Learned estimates of DFT results for known or invented materials (not first-principles results).

an ML model of a learned potential gives amorphous As19Sb32Ge15S34 a ρ<sub>mass</sub> of 4.5 g/cc.

ML-DFT-HSE06 gives HfI2·6H2O [C2/m] a predicted band gap of 4.3 eV.

an ML model of a learned potential gives amorphous V41Al36Si23 oxynitride with 7% N a ρ<sub>mass</sub> of 3.2 g/cc.

ML-DFT-HSE06 gives a (010)-oriented Rb<sub>3</sub>NpPu<sub>2</sub>Te<sub>6</sub> surface [C2/m] (from the bulk band edges) a VBM depth below vacuum of 4.2 eV.